Estimated by a model fitted to DFT

We ran surrogate r2SCAN on Sr_Ga–V_Ga pair, q = -4 in zinc-blende GaAs and found that its long-range migration barrier is 2.31 eV. We ran ML-r2SCAN on Cu_int [-1] in Si2N2O (orthorhombic) and found that its migration energy is 0.42 eV. We ran ML-predicted HSE06 on diffusing Zr interstitials [+2] in Y3Al5O12 (garnet) and found that its migration barrier is 1.34 eV. When boron migration by the vacancy mechanism in TaN (P-6m2) (WC-type, on Ta's site, paired with a vacancy of Ta) is calculated with ML-predicted r2SCAN, the migration barrier is 3.31 eV. We ran estimated r2SCAN on C migration by the interstitial mechanism in HfSiO4 (I41/amd) (zircon-type, charge 0) and found that its migration barrier is 1.67 eV. When B interstitial in charge state -1 in WSe2 (bulk 2H) is calculated with ML-estimated HSE06, the migration energy is 1.28 eV. When the +3 state of Sb on interstitial sites in β-Si3N4 is calculated with estimated r2SCAN, the long-range migration barrier is 0.36 eV. We ran surrogate r2SCAN on the interstitial Fe atom in the +4 charge state in InGaZnO4 (P2/m) (ordered crystalline) and found that its rate-limiting migration barrier is 1.41 eV. We ran ML-predicted r2SCAN on C(P) diffusing via V(P), q = -2 in GaP (F-43m) (zinc-blende) and found that its migration energy is 2.64 eV. When vanadium migration by the interstitial mechanism in Y2O3 (Ia-3) (bixbyite, charge +5) is calculated with surrogate HSE06, the migration barrier is 1.88 eV. We ran estimated HSE06 on the Au interstitial in the +3 charge state in ZnO (P63mc) (wurtzite) and found that its migration barrier is 1.37 eV. We ran estimated r2SCAN on Br(i) [+1] in Sc2O3 (bixbyite) and found that its migration barrier is 1.36 eV. We ran surrogate r2SCAN on Ga(O) diffusing via V(O) in charge state +1 in TiO2 (anatase) and found that its migration energy is 2.29 eV. We ran ML-r2SCAN on migration of interstitial Cd in BAs (F-43m) (zinc-blende, charge 0) and found that its migration energy is 1.24 eV. When vacancy-mediated B_Ta (V_Ta partner) in Ta (bcc) is calculated with ML-r2SCAN, the migration barrier is 1.25 eV. When Cl on P moving with a neighbouring V_P [+3] in InP (F-43m) (zinc-blende) is calculated with estimated r2SCAN, the energy barrier for diffusion (excluding formation) is 2.19 eV.